## melt-quenched amorphous 50.8In2O3-38.7ZnO-10.5Al2O3 (mol%)
ML-r2SCAN+rVV10 results
remark: a learned potential made the glass
Young's modulus: 107 GPa

## SiS2 (P-3m1), Al on Si's site
an ML model of the study of a defect (r2SCAN+rVV10, against HSE06's band edges) results
remark: further charges may be stable
defect's formation energy in mid-gap, under the growth that favours it: 0.26 eV

## melt-quenched amorphous Ge0.87Ti0.13O1.217N0.522
an ML model of a learned potential results
density: 3.83 g/cm³

## Eu4Ta8Se3S21 (P1)
ML-DFT-r2SCAN results
bulk modulus: 34.1 GPa

## Y5Sc5Sb2C6 (P21/c)
ML-DFT-r2SCAN results
energy of formation: -0.76 eV per atom

## melt-quenched amorphous 70.1SnO2-14.4TiO2-12.4ZnO-3.1In2O3 (mol%)
ML-DFT-r2SCAN results
remark: a learned potential made the glass
static dielectric constant: 15.9

## Rh (elemental rhodium) (I-43m), isolated La solute atom
ML-DFT-r2SCAN results
heat of solution from its element: 0.06 eV

## amorphous SiO2/HfO2 with a mixed-oxide dipole layer (75% Zr, 25% Ba)
ML-DFT-r2SCAN results
remark: a learned potential made the glass; this method failed a lab check; the HfO2 is largely crystalline
threshold shift: -0.530 V

## CsLi2I3 (Cmcm)
ML-r2SCAN+rVV10 results
hole mass: 1.68 m_e

## MgGeSe2 (R-3m), temperature: 300
ML-DFT-r2SCAN results
mean lattice thermal conductivity with one isotope of each element at 300 K by the Boltzmann equation in r2SCAN: 1.66 W/(m K)

## ScTiSi (I4/mmm)
ML-DFT-r2SCAN results
bulk modulus: 102 GPa

## SiGe(110) covered by PdCu3
ML-r2SCAN with HSE06 band edges results
remark: this method failed a lab check
electron barrier: 0.70 eV